# Output of a DFT surrogate for real and hypothetical materials

ML-PBEsol run on BaScO2 (space group P4/mmm) finished: electrical resistivity at 300 K = 25 μΩ-cm
ML-r2SCAN run on Li2PtH2 (space group I4/mmm) finished: electrical resistivity at 300 K = 12 μΩ-cm
ML-PBEsol run on La8FeSn8Os7 (space group Imm2) finished: electrical resistivity at 300 K = 218 μΩ-cm
ML-PBEsol run on MgHf3N (space group Pm-3m) finished: electrical resistivity at 300 K = 33 μΩ-cm
ML-r2SCAN run on Ca6RhRu (space group P-31c) finished: electrical resistivity at 300 K = 31 μΩ-cm
ML-r2SCAN run on MgScLa2 (space group P4/mmm) finished: electrical resistivity at 300 K = 82 μΩ-cm
ML-r2SCAN run on TmTa2Si3As (space group P1) finished: electrical resistivity at 300 K = 47 μΩ-cm
ML-r2SCAN run on MgCo2Ge2 (space group P-3m1) finished: electrical resistivity at 300 K = 16 μΩ-cm
ML-r2SCAN run on TaNbMo2Al2Rh2 (space group Pmm2) finished: electrical resistivity at 300 K = 29 μΩ-cm
ML-r2SCAN run on La2Sn3GePd4 (space group P2/m) finished: electrical resistivity at 300 K = 31 μΩ-cm
ML-r2SCAN run on TiMo2 (space group P63/mmc) finished: electrical resistivity at 300 K = 21 μΩ-cm
ML-PBEsol run on Os3Pt (space group Pm-3m) finished: electrical resistivity at 300 K = 10 μΩ-cm